{"formula": "Be₂H₅Ir", "sg": "I4", "xc": "ML-HSE06", "estimated band gap [eV]": 1.22}
{"formula": "CSbSnY₄", "sg": "Cmcm", "xc": "ML-HSE06", "estimated band gap [eV]": 0.00}
{"formula": "Pb9H12Cl2N4", "sg": "P4/m", "xc": "ML-HSE06", "estimated band gap [eV]": 1.95}
{"formula": "Be₂Rb₂Se₄Sr", "sg": "C2/m", "xc": "ML-HSE06", "estimated band gap [eV]": 3.21}
{"formula": "In2(N2H6)F8·2H2O", "sg": "P-1", "xc": "ML-DD-r²SCANH with spin-orbit coupling", "estimated band gap [eV]": 10.35}
{"formula": "IInS", "sg": "Pnma", "xc": "ML-HSE06", "estimated band gap [eV]": 2.47}
{"formula": "BeF₄₈Hg₁₆Sr₇", "sg": "P31m", "xc": "ML-HSE06", "estimated band gap [eV]": 3.62}
{"formula": "Al₆Mg₅O₁₄", "sg": "C2/m", "xc": "ML-HSEsol", "estimated band gap [eV]": 6.50}
{"formula": "Al₄CaTa₂", "sg": "I4/mmm", "xc": "ML-HSE06", "estimated band gap [eV]": 0.00}
{"formula": "LiMgCdInO4", "sg": "Pc", "xc": "ML-HSE06", "estimated band gap [eV]": 3.01}
{"formula": "Y17NiZr6O36", "sg": "P1", "xc": "ML-HSE06", "estimated band gap [eV]": 1.36}
{"formula": "Cd3GeBr8", "sg": "R-3m", "xc": "ML-HSE06", "estimated band gap [eV]": 3.19}
{"formula": "Bi₃F₁₇Sr₄", "sg": "P1", "xc": "ML-HSE06", "estimated band gap [eV]": 6.48}
{"formula": "Sr2FeMoF12", "sg": "C2/m", "xc": "ML-HSE06", "estimated band gap [eV]": 1.72}
{"formula": "S₄ScTa₂", "sg": "P2/m", "xc": "ML-HSE06", "estimated band gap [eV]": 0.00}
{"formula": "Bi₃Hg₃Mg₇Te₁₀", "sg": "Cmcm", "xc": "ML-DD-RSH-CAM with spin-orbit coupling", "estimated band gap [eV]": 0.45}